Surrogate-model predictions for materials that may not exist:

bcc Nb(110)/cubic BAs(100) interface, fit 2; ML-r2SCAN+rVV10 with HSE06 band edges (remark: this method failed a lab check); n-SBH 1.2 eV
CaSiSr (Pnma), lithium replacing strontium (Li_Sr); ML-r2SCAN with HSE06 band edges (remark: further charges may be stable); transition level ε(0/−) measured from the VBM 0.0 eV